Learned estimates of DFT results for known or invented materials (not calculations)

formula  space group  system  method  result
AlY7O12  P-1  -  ML-r²SCAN shifted to the HSE06 gap  Abbe number (ν_d) 47.1
anhydrous carnotite (VUKO6)  -  -  ML-r²SCAN  density 4.72 g/cm³
CrNd6Si2S14  P1  300 K  ML-r²SCAN  % of heat-carrying phonon scattering from 4ph processes 5.04
Al2Ca  Cmmm  -  ML-r²SCAN  volume-specific absorption cross-section σ_abs/V of a small sphere in H₂O (400–700 nm) 14.1 μm²/μm³
Co2Cs2O5  Cmcm  -  ML-r²SCAN  volume scaling exponent of the magnetic moment 0.14
Cs2MgMnC6N6  P2_1/c  -  ML-r²SCAN  centroid of the phonon DOS 497 cm⁻¹
RhIrNbTa  P2/m  -  ML-r²SCAN  elastic constant C12 212 GPa
Ti4SiZn  P4/mmm  -  ML-r²SCAN  cohesive energy E_c 4.51 eV/atom